Q: What does ML-r²SCAN give for the (100) surface of HgGa₂SnP₄ in I4̄?
A: The surface energy is 0.76 J/m2.

Q: What does ML-r²SCAN give for the (110) surface of Heusler YbAu₂In?
A: The surface energy is 0.93 J/m2.

Q: What does ML-r²SCAN give for the (101̄0) surface of Sc₂PdB₃C₃Bi in P3?
A: The surface energy is 1.77 J/m2.

Q: What does ML-r²SCAN give for the (101) surface of Fe₃Ru₂Be₃ in I4̄2m?
A: The surface energy is 2.55 J/m2.